formula & system & method & remark & E_f(q = +1, EF = E_VBM) [eV] \\
\hline
B1 aluminum nitride & Si_N, under the most favorable growth conditions for the defect & ML-r2SCAN with HSE06 band edges & further charges may be stable & 6.42 \\